Output of a DFT surrogate for known or invented materials.

| Crystal | Space group | System | Functional | Remark | Result |
|---|---|---|---|---|---|
| Al2O3 covered by Hf3Be | - | - | ML-r²SCAN | a learned potential made the glass | unrelaxed work of adhesion 3.79 J m-2 |
| amorphous Sb4S72Ga24 | - | - | ML-r2SCAN with HSE06's shift | a learned potential made the glass; this method failed a lab check | predicted Tauc gap 1.80 eV |
| Li7Ti5Ge2Mo4O24 | Pca21 | - | ML-r2SCAN+U | - | hole effective mass mh* 8.5 m_0 |
| I4mm BaSrTi2O6(110) [perovskite (100)] on P-3m1 AgScSe2(10-10) | - | - | ML-r2SCAN+rVV10 | this method failed a lab check | work of separation 0.88 J m-2 |
| a-B0.48Si0.37Al0.15O1.685 | - | - | ML-r²SCAN | a learned potential made the glass | static dielectric constant ε0 3.91 |
| Ca2Ru3O8 | C2/m | (110) facet, from the bulk band edges | ML-r²SCAN | - | ionization energy 4.65 eV |
| Hf2Ga3 | Cmcm | (010) facet | ML-r²SCAN | - | vacuum work function 4.11 eV |
| MnNbCuIrRu2 | Cm | - | ML-r²SCAN | - | unscreened plasma frequency 2.84 eV |